Estimates from a network trained on simulations for real and hypothetical materials:

SrSc$_{2}$N$_{3}$ (Pnma, No. 62), (001)-oriented surface by ML-r²SCAN → surface energy 0.84 J m-2
Ba3La3Mg6Cd4In2 (Cm) by ML-r²SCAN → ω$_{p}$ 2.00 eV
Sr3Ca21Si8N8 (Pnma) by ML-r²SCAN → B$_{0}$ 56 GPa
CdTe (F-43m), Cd migration by the vacancy mechanism, charge: 2, path: the easiest by ML-HSE06 on a learned potential's paths → migration energy barrier 0.96 eV
CdInPS (Amm2, No. 38) by ML-r²SCAN and r²SCAN+rVV10 → total (electronic + ionic) dielectric constant 10.7
Co(0001) on Hf-ended SrHfO3(010) (orthorhombic perovskite structure) by ML-r²SCAN+rVV10 with HSE06 band edges → electron injection barrier 2.58 eV
AgScCaTe3 (P21/m) by ML-r²SCAN+rVV10 → electron effective mass 0.48 m0
amorphous Sb$_{17}$Se$_{24}$Te$_{59}$ by ML-r²SCAN with HSE06's shift (remark: a learned potential made the glass; this method failed a lab check) → estimated E$_{g}$ (Tauc) 0.62 eV